Surrogate-model predictions

Compound	Theory	Remark	Ideal work of separation [J/m^2]
cubic SrPd₂(100) grown on monoclinic InGa₃N₄(010) [wurtzite (11-20)]	ML-r2SCAN+rVV10	this method failed a lab check: work of separation	2.2